orthorhombic BiInS3 (Ama2, no. 40)
functional: ML-DFT-HSE06
clamped-ion dielectric permittivity ε(∞): 7.78

triclinic Y16Ge7O20(PO4) (P1, no. 1)
functional: ML-DFT-HSE06
estimated band gap E_g: 0.61 eV

amorphous Fe58Te19Ta11B12
functional: ML-DFT-r2SCAN
remark: a learned potential made the glass
energy of formation ΔE_f: 0.07 eV per atom

orthorhombic Rb2CaBr4(001) (Pnma, no. 62), from the bulk band edges
functional: ML-r2SCAN+rVV10
ionization potential: 6.51 eV

cubic RaSrInSbO6 (F-43m, no. 216)
functional: ML-DFT-r2SCAN
bulk modulus B: 150 GPa

Bi/AlN (10-10)
functional: ML-r2SCAN with HSE06 band edges
remark: this method failed a lab check
n-SBH: 2.77 eV

triclinic Tl(TeO4)F (P-1, no. 2)
functional: ML-DFT-r2SCAN
remark: without LO-TO splitting
maximum zone-center phonon frequency (no LO-TO splitting): 821 cm-1

tetragonal Ba3LaAu2Ga6 (P4mm, no. 99)
functional: ML-DFT-r2SCAN
bulk modulus B: 44.2 GPa

KTa0.75Nb0.25O3/BiAlO3 on LaAlO3(001)
functional: an ML model of a dielectric-dependent hybrid+SOC
remark: this method failed a lab check
valence-band offset (KTa0.75Nb0.25O3 minus BiAlO3): -0.90 eV

tetragonal Ca3Ag2Hg3Te6Rh2S4 (I-42d, no. 122), tellurium interstitial
functional: ML-r2SCAN+rVV10 with HSE06 band edges
remark: further charges may be stable
(+/0) CTL above the VBM: 0.43 eV

orthorhombic BiSb3F20 (Pcca, no. 54)
functional: ML-DFT-r2SCAN
static dielectric constant κ: 5.10

monolayer GaS on Pd(100)
functional: ML-r2SCAN+rVV10
rigid work of separation: 1.33 J m⁻²

monoclinic Fe2TiO5 (C2/m, no. 12)
functional: ML-r2SCAN+U
remark: without LO-TO splitting
maximum zone-center phonon frequency (no LO-TO splitting): 804 cm-1

tetragonal Y2Ti2Al2Pt3C (P4/nmm, no. 129), one titanium and one yttrium atom with their lattice sites swapped, charge: 0
functional: ML-DFT-r2SCAN
total energy change on exchanging the positions of two nearby atoms: 1.67 eV

a-Hf0.42B0.4Lu0.18O1.71
functional: ML-r2SCAN+rVV10
remark: a learned potential made the glass
energy of formation ΔE_f: -3.33 eV per atom

orthorhombic Na2AuSn (Cmcm, no. 63)
functional: ML-DFT-r2SCAN
bulk modulus B: 30.4 GPa